Surrogate-model predictions

trigonal HfSe₂(0001) deposited on orthorhombic BiCuS₂(001)
functional: ML-estimated r²SCAN+rVV10
work of interfacial separation: 0.32 J/m^2

P63/mcm Ti5Si3(10-10) on I-42m Cu2ZnSiTe4(110)
functional: ML-estimated r²SCAN+rVV10
remark: this method failed a lab check: work of separation
work of interfacial separation: 2.4 J/m^2

orthorhombic CaZrO₃(100) deposited on cubic ZrOS(110)
functional: ML-estimated r²SCAN+rVV10
work of interfacial separation: 1.97 J/m^2

tetragonal CuAu(001) deposited on tetragonal ZnIn₂Se₄(100)
functional: ML-estimated r²SCAN+rVV10
remark: this method failed a lab check: work of separation
work of interfacial separation: 1.45 J/m^2

tetragonal NbIr(110) deposited on cubic NiAl(110)
functional: ML-estimated r²SCAN+rVV10
work of interfacial separation: 4.36 J/m^2

tetragonal ZrO₂(101) deposited on orthorhombic InOF(011)
functional: ML-estimated r²SCAN+rVV10
work of interfacial separation: 2.06 J/m^2

orthorhombic Ru₂Si(010) deposited on cubic Cs(110)
functional: ML-estimated r²SCAN+rVV10
work of interfacial separation: 1.17 J/m^2

Ti(0001) on TiSi2(111) (C49 structure)
functional: ML-estimated r²SCAN+rVV10
remark: this method has passed no lab check, and failed one on pairs that react
work of separation (WoS): 4.35 J/m^2